Within ML-r2SCAN, quasi-harmonic to first order, ZnScGa4 in C2 is found to have a mean linear thermal expansion at 300 K by r2SCAN of 18 10⁻⁶/K.